Approximate values: calculated results with some random noise added.

This section concerns the As_Si impurity at film site 23 in wide sample 7 of the Si/a-Ti0.50Si0.50 interface (local coordination 7 Ti + 2 Si), whose segregation energy with respect to a bulk site in approximate r²SCAN (Ansatz, on VASP's structure) is about -0.3 eV.
In this work, the work per unit area to separate the interface into two free surfaces for LaLuO3 (100) on AlInAs2 (112) [zincblende (110)] at the approximate r²SCAN+rVV10 level is about 2.0 J m⁻².
According to approximate HSE, the E_b for neutral pair from neutral constituents (positive means attraction) for a C dopant on a B site adjacent to a N vacancy (C_{B}–V_{N}) in boron nitride (F-43m) (remark: C_B–v_N can rearrange into a lower defect; v_N can rearrange into a lower defect) equals about 3.80 eV.
The dopant energy at the interface relative to that in bulk In0.5Al0.5As that approximate HSE assigns to Si in place of Al, Ga or In at the interface of In0.5Al0.5As on In0.5Ga0.5As(001) (1.44×10¹⁴ per cm²) is -0.22 eV.
In approximate HSE, the E_b for Fermi energy at the conduction band edge (positive means attraction) associated with an Al dopant on a Hf site adjacent to a Si dopant on a Hf site (Al_{Hf}–Si_{Hf}) in monoclinic hafnium dioxide (P2_1/c) (remark: some electrons of Al_Hf–Si_Hf(-3) may be the host's own; some electrons of Si_Hf(-2) may be the host's own) is about -0.18 eV.
We report the approximate r²SCAN activation energy of diffusion for vacancy-mediated Ta diffusion on the Ag sublattice in elemental silver (Fm-3m, fcc) (remark: The lowest form has the vacancy as far from the guest as the definition allows, so they may repel, and be kept together only by the definition) as about 1.94 eV.
The approximate r²SCAN+rVV10 with HSE06 band edges prediction for the Φ_Bp of RuSe2 (100) covered by TiAl (001) (remark: this method failed a lab check: a barrier's change between two metals on one substrate) is 1.72 eV.
Going by approximate r²SCAN, the lowest calculated energy vs. the NN pair (charge +2, separation 4.21 Å) for a Ga dopant on a Mg site adjacent to a Ga dopant on a Mg site (Ga_{Mg}–Ga_{Mg}) in rock salt magnesia should be about 0.04 eV.
Q: What is the approximate r²SCAN+rVV10 ideal work of separation (unrelaxed) for monolayer PbI2 on VSe2? A: about 0.2 J m⁻².
